Neural-network predictions (not first-principles results)

At the ML-r2SCAN+rVV10 with HSE06 band edges level, Ag vacancy in AgIn3P2S2 (P-4m2) (remark: further charges may be stable) shows an E(-1/0) - E_VBM of 0.1 eV. At the ML-r2SCAN level, a (10-14) slab of W5Ta3 (R-3m, rhombohedral) shows a WF of 4.1 eV. At the ML-RPBE level, the (10-14) surface of Ti15O16 (R-3m) shows a DFT-RPBE adsorption energy E_ads of S of -3.2 eV. According to ML-r2SCAN, AlBe8Mn18B27 (P4mm, tetragonal) has a formation energy from the elements of -0.4 eV atom⁻¹. At the ML-r2SCAN level, the (111) surface of RuB (Cmcm) shows a H adsorption energy (r2SCAN) of -0.4 eV. At the ML-r2SCAN level, Rh21In3N8O24 (I41cd, tetragonal) (remark: without LO-TO splitting) shows a highest Γ-point phonon frequency of 806 1/cm. According to ML-r2SCAN+rVV10, CdBaSe2 (P-4m2, tetragonal) has a shear modulus G of 15 GPa. According to ML-r2SCAN+U and HSE06, Sn2NiO5 (Cmcm, orthorhombic) has a total (electronic + ionic) dielectric constant of 10. At the ML-r2SCAN level, Ti5Re4Al (P4/mmm) shows a formation energy from the elements of -0.5 eV atom⁻¹. According to ML-r2SCAN, Cu3Si9Ni2Ge6 (P-1) has a shear modulus G of 56 GPa. According to ML-r2SCAN, Gd and Ge on each other's sites in Gd₄Ge₃O₁₂ (I4̄3d, no. 220) (charge: 0) has a swap energy ΔE_swap for two nearby atoms of 3.9 eV. According to ML-r2SCAN+rVV10, PdS2 monolayer in contact with PdBi2 has an unrelaxed interfacial cleavage energy of 0.4 J m⁻². At the ML-r2SCAN+D3 level, amorphous Ge23Si17Sb9S34Te17 (remark: a learned potential made the glass) shows an E_form of -0.2 eV atom⁻¹. According to ML-r2SCAN, Sn32Ga7InZn21V3Sr16 (R-3m, rhombohedral) has a bulk modulus K of 50 GPa. At the ML-r2SCAN+rVV10 with HSE06 band edges level, TiS3 monolayer in contact with ZrN(100) (remark: this method failed a lab check) shows an n-type SBH of 0.1 eV. At the ML model of a dielectric-dependent hybrid + SOC level, a β-Al1.25In0.5Ga0.25O3/β-Al0.5In0.25Ga1.25O3 heterostructure on a (−201) β-Al1.5Ga0.5O3 substrate (remark: this method failed a lab check) shows a valence band discontinuity ΔEv (positive if higher in the first layer) of 0.0 eV.